Estimated by a model fitted to DFT

[surrogate r2SCAN+rVV10] cubic RuAl(110)/orthorhombic GeS(100) interface (remark: this method failed a lab check: work of separation): W_sep = 1.7 J/m²
[surrogate r2SCAN+rVV10] MgCu2-type ScNi2(111)/rhombohedral KTbS2(0001) interface (remark: this method failed a lab check: work of separation): W_sep = 0.4 J/m²